1. amorphous Ta85Nb15 oxide: ML-r²SCAN+rVV10 (remark: a learned potential made the glass) formation energy -3.00 eV per atom
2. a-Ta15.4Ge13.5Sn1.8O69.2: ML-r²SCAN+rVV10 (remark: a learned potential made the glass) formation energy -2.41 eV per atom
3. tantalum-iron-lanthanum metallic glass (73 at.% Ta, 20 at.% Fe and 7 at.% La): ML-r²SCAN (remark: a learned potential made the glass) formation energy 0.21 eV per atom
4. amorphous Ta91Ni9: ML-r²SCAN (remark: a learned potential made the glass) formation energy 0.13 eV per atom
5. a-Ga18.2Ti13.6Si9.5O29.4N29.4: ML-r²SCAN+rVV10 (remark: a learned potential made the glass) formation energy -1.83 eV per atom
6. amorphous arsenic-tellurium-sulfur (43 at.% As, 29 at.% Te and 28 at.% S): ML-r²SCAN+rVV10 (remark: a learned potential made the glass) formation energy 0.03 eV per atom
7. amorphous Y46B32W22: ML-r²SCAN (remark: a learned potential made the glass) formation energy 0.04 eV per atom
8. a-Ti19Ge8Al5.2La2.4O65.4: ML-r²SCAN+rVV10 (remark: a learned potential made the glass) formation energy -2.95 eV per atom
9. a-Zr26Mg6.8Hf2.8O64.4: ML-r²SCAN+rVV10 (remark: a learned potential made the glass) formation energy -3.57 eV per atom
10. a-SiC:H (43 at.% Si, 4 at.% C and 53 at.% H, ρ = 2.000 g/cm³): ML-r²SCAN+rVV10 (remark: a learned potential made the glass) formation energy 0.16 eV per atom
11. amorphous Hf42Zr34Ti24 oxide: ML-r²SCAN+rVV10 (remark: a learned potential made the glass) formation energy -3.61 eV per atom
12. a-Si20.5K13B6.3Na2.1O58.1: ML-r²SCAN+rVV10 (remark: a learned potential made the glass) formation energy -2.73 eV per atom
13. amorphous cobalt-iron-boron-phosphorus (35 at.% Co, 24 at.% Fe, 30 at.% B and 11 at.% P): ML-r²SCAN (remark: a learned potential made the glass) formation energy -0.09 eV per atom
14. amorphous Sn55Zn19W17Zr9 oxide: ML-r²SCAN+rVV10 (remark: a learned potential made the glass) formation energy -1.99 eV per atom
15. a-Bi33Ti5.8O61.2: ML-r²SCAN+rVV10 (remark: a learned potential made the glass) formation energy -1.65 eV per atom
16. a-Hf15.4Y10.2Zr9.5O65: ML-r²SCAN+rVV10 (remark: a learned potential made the glass) formation energy -3.77 eV per atom